Surrogate-model predictions

surrogate r2SCAN+rVV10 run on Re(10-10)/rhombohedral CuAlO2(01-12) interface (remark: this method failed a lab check: work of separation) finished: ideal work of separation (W_sep) = 1.94 J/m2
surrogate r2SCAN+rVV10 run on TiSi2(021) (Cmcm)/Ni2Ge(100) interface finished: ideal work of separation (W_sep) = 2.98 J/m2
surrogate r2SCAN+rVV10 run on Cu(111)/Ti(10-10) interface finished: ideal work of separation (W_sep) = 3.8 J/m2
surrogate r2SCAN+rVV10 run on HfSi2(010)/TiSi(110) interface finished: ideal work of separation (W_sep) = 3.09 J/m2